Surrogate-model predictions

I4/mcm Ni₂B(110)/I4/mmm NbPd₃(101) was studied in ML-r²SCAN+rVV10, where its ideal work of separation equals 5.18 J/m^2. Within ML-r²SCAN+rVV10, La(111) bonded to Fe2P-type Pd₂Si(0001) (remark: this method has passed no lab check, and failed one on pairs that react) is found to have an ideal work of separation of 3.05 J/m^2. Within ML-r²SCAN+rVV10, AgMg(110) bonded to V-terminated aluminium diboride-type VB₂(0001) (remark: this method has passed no lab check, and failed one on pairs that react) is found to have an ideal work of separation of 3.23 J/m^2. Within ML-r²SCAN+rVV10, Pd(111) bonded to Sr-terminated orthorhombic perovskite-type SrZrO₃(010) (remark: this method failed a lab check: a work of adhesion's change between two substrates) is found to have an ideal work of separation of 1.21 J/m^2.